Compound & Method & Remark & Result \\
\hline
interface of β-(InₓGa₁₋ₓ)₂O₃ (x = 0.25) with β-(YₓGa₁₋ₓ)₂O₃ (x = 0.375), strained to β-In₀.₅Ga₁.₅O₃ (001) & an ML model of a dielectric-dependent hybrid with spin–orbit coupling & this method failed a lab check & valence band lineup (β-In₀.₅Ga₁.₅O₃ measured from β-Y₀.₇₅Ga₁.₂₅O₃) 0.01 eV \\
interface of PbSnO₃ with BaZrₓSn₁₋ₓO₃ (x = 0.75), strained to LaScO₃ (001) & an ML model of a dielectric-dependent hybrid with spin–orbit coupling & this method failed a lab check & valence band lineup (PbSnO₃ measured from BaZr₀.₇₅Sn₀.₂₅O₃) 0.94 eV \\
interface of β-Al₁.₂₅In₀.₂₅Ga₀.₅O₃ with β-AlInₓGa₁₋ₓO₃ (x = 0.25), strained to β-AlGaO₃ (010) & an ML model of a dielectric-dependent hybrid with spin–orbit coupling & this method failed a lab check & valence band lineup (β-Al₁.₂₅In₀.₂₅Ga₀.₅O₃ measured from β-AlIn₀.₂₅Ga₀.₇₅O₃) -0.07 eV \\
interface of SrHfO₃ with SrZrₓHf₁₋ₓO₃ (x = 0.5), strained to Ba₀.₅Sr₀.₅Zr₀.₂₅Sn₀.₇₅O₃ (001) & an ML model of a dielectric-dependent hybrid with spin–orbit coupling & this method failed a lab check & valence band lineup (SrHfO₃ measured from SrZr₀.₅Hf₀.₅O₃) 0.03 eV \\
interface of LaAlₓSc₁₋ₓO₃ (x = 0.5) with KTaₓNb₁₋ₓO₃ (x = 0.25), strained to Ba₀.₅Pb₀.₅TiO₃ (001) & an ML model of a dielectric-dependent hybrid with spin–orbit coupling & this method failed a lab check & valence band lineup (LaAl₀.₅Sc₀.₅O₃ measured from KTa₀.₂₅Nb₀.₇₅O₃) -0.06 eV \\
interface of β-(AlₓGa₁₋ₓ)₂O₃ (x = 0.625) with β-Al₀.₂₅In₀.₂₅Ga₁.₅O₃, strained to β-Al₁.₂₅In₀.₂₅Ga₀.₅O₃ (010) & an ML model of a dielectric-dependent hybrid with spin–orbit coupling & this method failed a lab check & valence band lineup (β-Al₁.₂₅Ga₀.₇₅O₃ measured from β-Al₀.₂₅In₀.₂₅Ga₁.₅O₃) -0.11 eV \\
PbZr0.25Ti0.75O3/PbTiO3 on SrTiO3(001) & an ML model of a dielectric-dependent hybrid with spin–orbit coupling & this method failed a lab check & valence band lineup (PbZr₀.₂₅Ti₀.₇₅O₃ measured from PbTiO₃) -0.06 eV \\
PbTiO3/PbZr0.75Ti0.25O3 on KTaO3(001) & an ML model of a dielectric-dependent hybrid with spin–orbit coupling & this method failed a lab check & valence band lineup (PbTiO₃ measured from PbZr₀.₇₅Ti₀.₂₅O₃) 0.12 eV \\
interface of PbSnO₃ with BaHfₓTi₁₋ₓO₃ (x = 0.75), strained to CaTiO₃ (001) & an ML model of a dielectric-dependent hybrid with spin–orbit coupling & this method failed a lab check & valence band lineup (PbSnO₃ measured from BaHf₀.₇₅Ti₀.₂₅O₃) 0.81 eV \\
interface of NaSbO₃ with FrₓNa₁₋ₓSbO₃ (x = 0.5), strained to PrScO₃ (001) & an ML model of a dielectric-dependent hybrid with spin–orbit coupling & this method failed a lab check & valence band lineup (NaSbO₃ measured from Fr₀.₅Na₀.₅SbO₃) -0.23 eV \\
KTaO3/BiAl0.25Sc0.75O3 on SrTiO3(001) & an ML model of a dielectric-dependent hybrid with spin–orbit coupling & this method failed a lab check & valence band lineup (KTaO₃ measured from BiAl₀.₂₅Sc₀.₇₅O₃) -1.13 eV \\
interface of β-Al₀.₇₅In₀.₅Ga₀.₇₅O₃ with β-AlGaO₃, strained to β-Al₁.₅In₀.₅O₃ (001) & an ML model of a dielectric-dependent hybrid with spin–orbit coupling & this method failed a lab check & valence band lineup (β-Al₀.₇₅In₀.₅Ga₀.₇₅O₃ measured from β-AlGaO₃) 0.22 eV \\
interface of KNbO₃ with NaTaO₃, strained to Ba₀.₅Sr₀.₅TiO₃ (001) & an ML model of a dielectric-dependent hybrid with spin–orbit coupling & this method failed a lab check & valence band lineup (KNbO₃ measured from NaTaO₃) 0.23 eV \\
interface of NaₓAg₁₋ₓNbO₃ (x = 0.5) with NaTaO₃, strained to LSAT (001) & an ML model of a dielectric-dependent hybrid with spin–orbit coupling & this method failed a lab check & valence band lineup (Na₀.₅Ag₀.₅NbO₃ measured from NaTaO₃) 1.29 eV \\
interface of SrZrO₃ with SrHfₓSn₁₋ₓO₃ (x = 0.25), strained to NdScO₃ (001) & an ML model of a dielectric-dependent hybrid with spin–orbit coupling & this method failed a lab check & valence band lineup (SrZrO₃ measured from SrHf₀.₂₅Sn₀.₇₅O₃) 0.13 eV \\
interface of AgNbO₃ with SrZrₓSn₁₋ₓO₃ (x = 0.25), strained to K₀.₅Na₀.₅NbO₃ (001) & an ML model of a dielectric-dependent hybrid with spin–orbit coupling & this method failed a lab check & valence band lineup (AgNbO₃ measured from SrZr₀.₂₅Sn₀.₇₅O₃) 1.46 eV \\
interface of PbSnO₃ with LaInO₃, strained to PbZrO₃ (001) & an ML model of a dielectric-dependent hybrid with spin–orbit coupling & this method failed a lab check & valence band lineup (PbSnO₃ measured from LaInO₃) 0.47 eV \\
interface of β-AlₓIn₁₋ₓGaO₃ (x = 0.5) with β-(AlₓGa₁₋ₓ)₂O₃ (x = 0.125), strained to β-Al₀.₂₅In₀.₂₅Ga₁.₅O₃ (2̄01) & an ML model of a dielectric-dependent hybrid with spin–orbit coupling & this method failed a lab check & valence band lineup (β-Al₀.₅In₀.₅GaO₃ measured from β-Al₀.₂₅Ga₁.₇₅O₃) 0.34 eV \\
interface of NaNbO₃ with NaTaₓNb₁₋ₓO₃ (x = 0.5), strained to La₀.₅Bi₀.₅Al₀.₅Sc₀.₅O₃ (001) & an ML model of a dielectric-dependent hybrid with spin–orbit coupling & this method failed a lab check & valence band lineup (NaNbO₃ measured from NaTa₀.₅Nb₀.₅O₃) 0.10 eV \\
β-Al0.25In0.5Ga1.25O3/β-Al1.25In0.25Ga0.5O3 on β-Al1.25Ga0.75O3(001) & an ML model of a dielectric-dependent hybrid with spin–orbit coupling & this method failed a lab check & valence band lineup (β-Al₀.₂₅In₀.₅Ga₁.₂₅O₃ measured from β-Al₁.₂₅In₀.₂₅Ga₀.₅O₃) 0.45 eV \\
interface of β-Al₀.₅In₀.₂₅Ga₁.₂₅O₃ with β-(AlₓGa₁₋ₓ)₂O₃ (x = 0.375), strained to β-AlIn₀.₂₅Ga₀.₇₅O₃ (001) & an ML model of a dielectric-dependent hybrid with spin–orbit coupling & this method failed a lab check & valence band lineup (β-Al₀.₅In₀.₂₅Ga₁.₂₅O₃ measured from β-Al₀.₇₅Ga₁.₂₅O₃) 0.12 eV \\
interface of β-(InₓGa₁₋ₓ)₂O₃ (x = 0.125) with β-AlInₓGa₁₋ₓO₃ (x = 0.5), strained to β-Al₀.₅Ga₁.₅O₃ (2̄01) & an ML model of a dielectric-dependent hybrid with spin–orbit coupling & this method failed a lab check & valence band lineup (β-In₀.₂₅Ga₁.₇₅O₃ measured from β-AlIn₀.₅Ga₀.₅O₃) -0.09 eV \\
interface of β-(AlₓGa₁₋ₓ)₂O₃ (x = 0.75) with β-AlₓIn₁₋ₓGaO₃ (x = 0.5), strained to β-Ga₂O₃ (010) & an ML model of a dielectric-dependent hybrid with spin–orbit coupling & this method failed a lab check & valence band lineup (β-Al₁.₅Ga₀.₅O₃ measured from β-Al₀.₅In₀.₅GaO₃) -0.34 eV \\
BiAlxLu1−xO3 (x = 0.75)–Sr0.5Pb0.5Sn0.5Ti0.5O3 heterointerface, pseudomorphic on SrZrO3(001) & an ML model of a dielectric-dependent hybrid with spin–orbit coupling & this method failed a lab check & valence band lineup (BiAl₀.₇₅Lu₀.₂₅O₃ measured from Sr₀.₅Pb₀.₅Sn₀.₅Ti₀.₅O₃) -0.07 eV \\